Approximate values from a learned model for possibly hypothetical materials.

## K4 O4 Pd1 (No. 87)
ML-DFT-r2SCAN results
estimated band gap: 0.30 eV

## Al2 Ga1 Mg8 (No. 71)
ML-DFT-r2SCAN results
plasma frequency: 5.46 eV

## Na2Li2MnBiO6 (C2)
ML-r2SCAN+U results
E_f: -1.81 eV/atom

## amorphous Ga17Sb32Te24S27
ML-r2SCAN+D3 results
remark: a learned potential made the glass
formation energy: -0.26 eV/atom